Cd₃MnCaCl₁₀ (I4mm, tetragonal)
functional: ML-r2SCAN+U
predicted direct-gap volume deformation potential aV: -0.26 eV

ZrMgBi₂O₆ (R3, rhombohedral)
functional: ML-r²SCAN
zero-point energy correction: 55.7 meV atom⁻¹

RhOF (Pnma, orthorhombic)
functional: ML-r2SCAN+rVV10 shifted to the HSE06 gap
E_onset (direct absorption, α = 10/μm): 2.74 eV

CsO₃ (C2/c, monoclinic)
functional: ML-r²SCAN
transverse speed of sound: 1.36 km/s

RhTeF (P3m1, trigonal)
functional: ML-r2SCAN+rVV10
specific heat at constant volume at 298 K: 0.276 J/g·K

Ni₃Al₂Th₂Ba₉ (P4/mmm, tetragonal)
functional: ML-r²SCAN
interband imaginary permittivity ε″ at 2 eV: 13.2

BiInPd₆Al₂ (C2/m, monoclinic)
functional: ML-r²SCAN
reflectance at 633 nm: 62.9 %

cubic ZrO₂ (111)/CuPN₂ (100) heterojunction
functional: ML-r2SCAN+rVV10 with HSE06 band edges
barrier height for electrons going from the substrate to the film: -0.38 eV

Rh₂Cs₃N₁₁ (P2₁/c, monoclinic)
functional: ML-r2SCAN+rVV10 shifted to the HSE06 gap
E_onset (direct absorption, α = 1/μm): 2.70 eV

AlIr₂La₄Si (P-6m2, hexagonal)
functional: ML-r²SCAN
interband imaginary permittivity ε″ at 3 eV: 12.8

Mg₂BaSb₂ (P-3m1, trigonal)
functional: ML-r2SCAN shifted to the HSE06 gap
index of refraction at 589 nm: 3.76

Fe₂NdPrO₆ (Pnma, orthorhombic)
functional: ML-r2SCAN+U
maximum phonon gap width Δω_max: 29 cm⁻¹

CaSc3Sb8Rh16 (P-3m1)
functional: ML-r²SCAN
−ε1/ε2 at 633 nm: 0.01

CaGdPO (R-3m, rhombohedral), evaluated at temperature T = 300 K
functional: ML-r²SCAN
lattice thermal conductivity κL: 5.6 W m-1 K-1

LiAcN2H2 (Cm)
functional: ML-DD-r2SCANH with spin-orbit coupling
Eg^dir − Eg (DD-r2SCANH): 0.244 eV

NiCuZnSr₆ (P-43m, cubic)
functional: ML-r²SCAN
E_form (SOC): 0.02 eV per atom

ScCaF₅ (C2/c, monoclinic)
functional: ML-r²SCAN
bulk modulus of elasticity: 79 GPa

W₃Fe₂O₁₂ (R-3, rhombohedral)
functional: ML-r2SCAN+U
site magnetic moment (max.): 4.0 μB

RbI₃ (Pnma, orthorhombic)
functional: ML-HSE
index of refraction: 2.09

Co5Pd7 (I4mm)
functional: ML-r²SCAN
atomisation energy per atom: 4.34 eV per atom

CuPd₆Y (Fm-3m, cubic)
functional: ML-r²SCAN
reflectance at 650 nm: 51.0 %

Cu₃BaO₄ (P2/m, monoclinic)
functional: ML-r2SCAN shifted to the HSE06 gap
maximum theoretical PV efficiency for a 0.5-micrometer-thick absorber (direct absorption only): 4.3 %

RhP2O6F (C2/c)
functional: ML-r2SCAN+rVV10
predicted smallest direct band-gap energy Eg,dir: 1.87 eV

Zr₃Al₃C₅ (0001) deposited on InSe (0001) [P6₃/mmc]
functional: ML-r2SCAN+rVV10
interface dipole (ID): -2.05 eV

Nb₃CAs₂ (Immm, orthorhombic)
functional: ML-r²SCAN
interband imaginary permittivity ε″ at 2 eV: 22.2

InYSe₂S₂ (P2₁/c, monoclinic)
functional: ML-r2SCAN+U
phonon free energy Fph(1000 K): -419 meV atom⁻¹

SnFe₁₆Cs₄AsSb₁₄ (Cm, monoclinic)
functional: ML-r²SCAN
E(lowest non-FM order) − E(FM): -38 meV per magnetic atom

Ag₃Gd₂RbTe₅ (P-1, triclinic)
functional: ML-r2SCAN+rVV10 shifted to the HSE06 gap
E_onset (direct absorption, α = 10/μm): 2.38 eV

AgBaSb (P6₃/mmc, hexagonal)
functional: ML-r2SCAN+rVV10 shifted to the HSE06 gap
RI at 589 nm (along c): 3.96

BiTlCl₆ (R-3, rhombohedral)
functional: ML-r²SCAN
ionic dielectric constant: 6.7

Sn₂Ru₃ (P2₁, monoclinic)
functional: ML-r²SCAN
theoretical density: 10.8 g/cm3

Sn₂SiTe₆ (C2/c, monoclinic), evaluated at temperature T = 300 K
functional: ML-r²SCAN
median τph (heat carriers): 10.1 ps